zinc-blende ZnTe(100) on tetragonal AuI(001) was studied in ML-r2SCAN+rVV10 with HSE06 band edges, where its ΔE_v (ZnTe relative to AuI) equals 0.76 eV.
Se0.65Al0.18S0.17 glass was studied in ML-r2SCAN+D3 (remark: a learned potential made the glass), where its formation energy equals -0.27 eV atom⁻¹.
Within ML-r2SCAN with HSE06 band edges, Fr on P's site in FrKZn8P6 [P-1] (in the growth that favours it most) (remark: further charges may be stable) is found to have a formation energy with the Fermi level at midgap of 3.34 eV.
Within ML-r2SCAN+rVV10 with HSE06 band edges, the cubic DyH2(111)/tetragonal AlInAs2(100) [zincblende (110)] interface (remark: this method failed a lab check; 4f levels left out) is found to have a Schottky barrier to the conduction band of 0.38 eV.
Within ML-r2SCAN+rVV10 with HSE06 band edges, the ML WSe2/WSi2(110) interface (remark: this method failed a lab check) is found to have a Schottky barrier to the conduction band of 0.63 eV.
Within ML-r2SCAN meta-GGA, a neutral cobalt vacancy in Re7CoC8 [Fm-3m] (Co-rich regime) is found to have a formation energy of 1.50 eV.
Within ML-r2SCAN meta-GGA, Sr4AgGa3 [Pmm2] is found to have an intraband plasma frequency of 2.86 eV.
Within ML-r2SCAN meta-GGA, SrDyRh2O6 [Pmn21] (remark: 4f levels left out) is found to have an estimated band gap E_g of 0.00 eV.
SrLaBi2S6 [P-1] was studied in ML-r2SCAN+rVV10, where its hole eff. mass equals 1.43 m_0.
Within ML-r2SCAN meta-GGA, Ba3Zr7BiPdRh3 [Pmmm] is found to have an electrical resistivity at 300 K of 75 μΩ·cm.
Within ML-HSE06 + spin-orbit coupling, GaAs/In0.125Ga0.875As0.875Sb0.125 on Al0.5Ga0.5P(001) (remark: this method failed a lab check) is found to have a ΔE_v (GaAs relative to In0.125Ga0.875As0.875Sb0.125) of -0.29 eV.
YAg8In3 [P3m1] was studied in ML-r2SCAN meta-GGA, where its intraband plasma frequency equals 3.74 eV.
cubic CaO(100) on monoclinic Cu2GeS3(010) was studied in ML-r2SCAN+rVV10 with HSE06 band edges, where its ΔE_v (CaO relative to Cu2GeS3) equals -1.78 eV.
the junction between KNb0.25Ta0.75O3 and NaNb0.25Ta0.75O3, strained to La0.5Bi0.5Al0.75Sc0.25O3 (001) was studied in an ML model of a dielectric-dependent hybrid + spin-orbit coupling (remark: this method failed a lab check), where its ΔE_v (KTa0.75Nb0.25O3 relative to NaTa0.75Nb0.25O3) equals 0.13 eV.
A neutral tellurium vacancy in CaTe2O5 [P21/c] (Te-rich regime) was studied in ML-r2SCAN meta-GGA, where its formation energy equals 5.18 eV.
Within ML-r2SCAN+rVV10, rocksaline MgMoN2(10-10) on tetragonal Sr4P2O(001) (remark: this method failed a lab check) is found to have a work of interfacial separation of 1.09 J/m².